Compound	Space group	System	Method	Surface energy [J/m2]
cubic zinc dioxide	Pa3̄, #205	(210) face	ML-DFT (r2SCAN)	1.12
monoclinic Sr₂Al₂SnO₇	P2₁, #4	(111̄) face	ML-DFT (r2SCAN)	1.18